These calculated values have been blurred a little, so none is exact

Ge, diffusing Zn interstitials in the 0 charge state, diamond-cubic by approximate r2SCAN (remark: At the lowest form or the saddle a carrier is only weakly bound, and spreads over much of the supercell) -> long-range migration barrier (in all three dimensions) 0.49 eV
zinc-blende InP (space group F-43m), first-neighbour pair formed by one H atom in an interstitial position and Zn occupying one In site by approximate HSE06 -> binding energy evaluated at the valence band's top 0.36 eV
GaAs, Ar(i) carrying total charge 0, zinc-blende by approximate r2SCAN -> activation energy for migration (in all three dimensions) 1.23 eV
monoclinic HfO2 (space group P21/c), F_O-Mg_Hf complex by approximate HSE06 (remark: the host may rearrange around F_O–Mg_Hf(+1)) -> pair binding energy at total charge +1 0.47 eV
4H-SiC, scandium substituting for silicon next to an oxygen atom at an interstitial site by approximate HSE06 -> binding energy for Sc_Si(-1) + O_i(-2) → Sc_Si–O_i(-3) 0.46 eV
diamond cubic Si (space group Fd-3m), Sn on Si's site next to Zn on Si's site by approximate HSE06 (remark: at or just beyond a band edge in HSE06) -> thermodynamic charge transition level (+1/0) from the valence band -0.08 eV
monoclinic ZrO2, Ga atom occupying a Zr site by approximate HSE06 -> depth of the 0/-1 level below the CBM 4.45 eV
α-Al2O3 (space group R-3c), V_O defect as a nearest neighbour of the Al vacancy by approximate HSE06 -> 0/-1 transition level relative to the CBM (downward) 6.22 eV
rutile TiO2, extra H atom between lattice sites in the first coordination shell of a vacancy on the O sublattice by approximate HSE06 (remark: sensitive to the host's soft mode; v_O–H_i(+3) may not be converged; the atom fills the vacancy) -> +3/+1 thermodynamic level (from VBM) 3.04 eV
rhombohedral LaAlO3 (space group R-3c), 1NN complex of the H interstitial with a vacancy left by a missing La atom by approximate HSE06 (remark: the host may rearrange around v_La–H_i(0)) -> binding energy (positive if they attract) (v_La(-1) + H_i(+1) → v_La–H_i(0)) 1.81 eV
Hf0.5Zr0.5O2 in hafnia's polar orthorhombic form, with Hf and Zr in alternate (001) planes, La_Zr-V_O pair by approximate HSE06 -> -1/-3 level relative to the VBM 4.98 eV
bixbyite In2O3, N on O's site next to W on In's site by approximate HSE06 (remark: the host may rearrange around N_O–W_In(+5); N_O–W_In(+5) may not be converged) -> thermodynamic +5/+4 level above the valence band -0.13 eV
wurtzite GaN, B on interstitial sites, q = +1 by approximate r2SCAN -> migration energy (within the (0 0 1) plane) 1.43 eV
h-BN, O on N's site next to Si on B's site by approximate HSE06 -> pair binding energy at total charge +2 -0.94 eV
α-quartz SiO2, C on O's site next to a vacancy of O by approximate HSE06 (remark: C_O–v_O(0) has rearranged away from the named sites; C_O–v_O(-1) has rearranged away from the named sites) -> CBM-referenced depth of ε(0/-1) 3.56 eV
hafnon (HfSiO4), first-neighbour pair formed by F substituting for O and the H_i defect by approximate HSE06 (remark: the host may rearrange around F_O–H_i(-2)) -> 0/-2 transition level relative to the CBM (downward) 1.28 eV
InGaZnO4 (space group P2/m), substitutional N on the O sublattice paired with N replacing an O atom, an ordered alloy by approximate HSE06 (remark: N_O–N_O(+3) may not be converged) -> depth of the +3/+2 level below the CBM 0.96 eV
β-Ga2O3, Mg_Ga-H_i complex by approximate HSE06 -> (+1/0) level measured from the valence band maximum 0.17 eV
2H-MoS2, nearest-neighbor pair of a vacant Mo site and N on the S site by approximate HSE06 (remark: the host may rearrange around N_S–v_Mo(-2); N_S–v_Mo can rearrange into a lower defect) -> energy lowering upon pairing, N_S(-1) + v_Mo(-1) → N_S–v_Mo(-2) 0.04 eV
ZnSe (space group F-43m), N migration by the vacancy mechanism, zinc-blende, on Se's site, paired with a vacancy of Se, charge +1 by approximate r2SCAN -> migration energy (in all three dimensions) 2.86 eV
wurtzite BeO, lithium replacing a beryllium atom beside boron on the beryllium site by approximate HSE06 -> binding energy with pair and constituents neutral 8.61 eV
wurtzite AlN, nearest-neighbor pair of the Al vacancy and a Zn atom occupying an Al site by approximate HSE06 (remark: Zn_Al–v_Al can rearrange into a lower defect) -> ε(-2/-3) above the valence band maximum 2.94 eV
zircon, ZrSiO4, N_O substitution beside aluminum replacing a silicon atom by approximate HSE06 -> reaction energy gain for Al_Si(-1) + N_O(-1) → Al_Si–N_O(-2) -0.6 eV
bixbyite Y2O3, vacancy on the Y sublattice adjacent to the Ge-on-Y substitution by approximate HSE06 (remark: the host may rearrange around Ge_Y–v_Y(+1)) -> ε(+1/-2) referenced to the valence band edge 2.03 eV
rutile SnO2, nearest-neighbour pair of Sb on the Sn sublattice and N substituting for O by approximate HSE06 -> pair binding energy for a Fermi level at the conduction band's bottom 0.55 eV
diamond, diffusing Sn interstitials in the 0 charge state, unpaired electrons: 2 by approximate r2SCAN (remark: If the spin changes on the way, to 0 unpaired electrons, the barrier in r2SCAN could be as low as 5.76 eV; If the spin changes on the way, to 0 unpaired electrons, the barrier in HSE06 could be as low as 5.79 eV; In r2SCAN, in the smaller cell, this record's own spin lies at only 5.92 eV at the highest saddle of the path with 0 unpaired electrons) -> diffusion barrier (in all three dimensions) 7 eV
YF3 (space group Pnma), migration of interstitial K, orthorhombic, charge +1 by approximate r2SCAN -> diffusion barrier (along [0 1 0]) 0.24 eV